ML-HSE06 gives a cesium vacancy in CsMg2Zn2P3 (space group Pmmm) (remark: further charges may be stable) a transition level above valence band (+1/0) of 0.02 eV.
ML-r2SCAN+rVV10 with HSE06 band edges predicts that Tm on Ca's site in CaSnO2 (space group R-3m) (remark: further charges may be stable; 4f levels left out) has a transition level above valence band (+1/0) of 1.54 eV.
ML-HSE06 predicts that a silicon vacancy in Sn7SiO16 (space group Immm) (remark: further charges may be stable) has a transition level above valence band (+1/0) of 1.04 eV.
ML-r2SCAN+rVV10 with HSE06 band edges gives a fluorine-for-sulfur substitution in GaS (space group P-6m2) (remark: further charges may be stable) a transition level above valence band (+1/0) of 1.17 eV.
ML-DD-RSH-CAM gives a nitrogen-for-selenium substitution in Nb2Se9 (space group P-1) (remark: further charges may be stable) a transition level above valence band (+1/0) of 0.44 eV.
ML-DD-RSH-CAM predicts that a phosphorus vacancy in NaPTe (space group P213) (remark: further charges may be stable) has a transition level above valence band (+1/0) of 0.84 eV.
ML-HSE06 gives a hydrogen-for-sulfur substitution in BiRhS (space group P213) (remark: further charges may be stable) a transition level above valence band (+1/0) of 0.79 eV.
ML-HSE06 gives an oxygen vacancy in monoclinic TbNbO4 (remark: further charges may be stable; 4f levels left out) a transition level above valence band (+1/0) of 3.89 eV.
ML-HSE06 predicts that a nitrogen self-interstitial in C19H15N2P (space group P-1) (remark: further charges may be stable) has a transition level above valence band (+1/0) of 0.83 eV.
ML-r2SCAN with HSE06 band edges gives antisite arsenic on the gallium sublattice in GaAl2As3 (space group Cc) (remark: further charges may be stable) a transition level above valence band (+1/0) of 0.99 eV.
ML-r2SCAN+rVV10 with HSE06 band edges gives Mo vacancy in WMoO4 (space group P-6m2) (remark: further charges may be stable) a transition level above valence band (+1/0) of 0.35 eV.
ML-r2SCAN with HSE06 band edges predicts that an oxygen self-interstitial in La2Y3Al5O15 (space group Pnma) (remark: further charges may be stable) has a transition level above valence band (+1/0) of 0.79 eV.
ML-r2SCAN with HSE06 band edges predicts that a selenium-for-phosphorus substitution in Sr3Al2P4 (space group C2/c) (remark: further charges may be stable) has a transition level above valence band (+1/0) of 1.94 eV.
ML-HSE06 gives a bromine-for-oxygen substitution in SrNb2O4 (space group Pbcm) (remark: further charges may be stable) a transition level above valence band (+1/0) of 0.77 eV.
ML-HSE06 predicts that Hf on Sm's site in Sm3Au3Bi4 (space group I-43d) (remark: further charges may be stable; 4f levels left out) has a transition level above valence band (+1/0) of 0.75 eV.
ML-DD-RSH-CAM predicts that antisite fluorine on the oxygen sublattice in Sr4Zr3V4O18F4 (space group Pbcm) (remark: further charges may be stable) has a transition level above valence band (+1/0) of 3.55 eV.
ML-r2SCAN with HSE06 band edges gives a chlorine-for-oxygen substitution in Sr4CaO5 (space group I4/m) (remark: further charges may be stable) a transition level above valence band (+1/0) of 4.89 eV.
ML-DD-RSH-CAM predicts that a fluorine vacancy in LiSn2F9 (space group P-3c1) (remark: further charges may be stable) has a transition level above valence band (+1/0) of 8.15 eV.
ML-HSE06 gives Zn on Ag's site in AgZn2AlTe4 (space group I-42m) (remark: further charges may be stable) a transition level above valence band (+1/0) of 2.08 eV.
ML-HSE06 predicts that antisite sulfur on the aluminum sublattice in Ag2Al2SeS3 (space group C2) (remark: further charges may be stable) has a transition level above valence band (+1/0) of 0.68 eV.
ML-DD-RSH-CAM predicts that a magnesium-for-beryllium substitution in kesterite Cu2BeSnSe4 (remark: further charges may be stable) has a transition level above valence band (+1/0) of 0.01 eV.
ML-HSE06 predicts that a strontium-for-indium substitution in In4SbP3 (space group P-43m) (remark: further charges may be stable) has a transition level above valence band (+1/0) of 0.04 eV.
ML-r2SCAN with HSE06 band edges gives antisite silicon on the gallium sublattice in Ga4SiS8 (space group C2/m) (remark: further charges may be stable) a transition level above valence band (+1/0) of 1.92 eV.
ML-r2SCAN with HSE06 band edges gives antisite silicon on the carbon sublattice in Si39C41 (space group I-4) (remark: further charges may be stable) a transition level above valence band (+1/0) of 0.43 eV.
ML-r2SCAN with HSE06 band edges gives an oxygen vacancy in MoO3 (space group Pbcn) (remark: further charges may be stable) a transition level above valence band (+1/0) of 2.86 eV.
ML-r2SCAN with HSE06 band edges gives Sb on Ge's site in BaGe4O9 (space group P321) (remark: further charges may be stable) a transition level above valence band (+1/0) of 4.21 eV.
ML-DD-RSH-CAM gives an oxygen self-interstitial in CdSiO3 (space group C2/c) (remark: further charges may be stable) a transition level above valence band (+1/0) of 2.26 eV.
ML-DD-RSH-CAM gives antisite zinc on the antimony sublattice in Ca2ZnSb2 (space group Ibam) (remark: further charges may be stable) a transition level above valence band (+1/0) of 0.39 eV.
ML-r2SCAN+rVV10 with HSE06 band edges predicts that a lanthanum-for-silver substitution in TlAgTe (space group Pnma) (remark: further charges may be stable) has a transition level above valence band (+1/0) of 1.03 eV.
ML-DD-RSH-CAM gives antisite barium on the cadmium sublattice in BaCd2S3 (space group R-3m) (remark: further charges may be stable) a transition level above valence band (+1/0) of 0.37 eV.
ML-r2SCAN+rVV10 with HSE06 band edges predicts that an oxygen-for-sulfur substitution in BaS3 (space group P-421m) (remark: further charges may be stable) has a transition level above valence band (+1/0) of 0.49 eV.
ML-HSE06 predicts that a magnesium-for-indium substitution in InGaP2 (space group I-42d) (remark: further charges may be stable) has a transition level above valence band (+1/0) of 0.01 eV.